Estimated by a model fitted to DFT

formula, theory, remark, work of separation [J/m²]
film of P-6m2 niobium nitride (10-10) on Fm-3m PtSn2 (110), ML-r2SCAN+rVV10, -, 1.1
osmium (0001) bonded to boron nitride (0001) (layered boron nitride structure), ML-r2SCAN+rVV10, this method failed its lab check, 0.5